Crystal	Symmetry	Method	Remark	Result
(0001)-oriented Ti4Pd2B9 surface	P3m1	ML-PBEsol	-	surface energy per unit area 1.52 J/m²
ZnTe(001) with a Fe overlayer	-	ML-r²SCAN with HSE06 band edges	this method failed a lab check	n-SBH 1.43 eV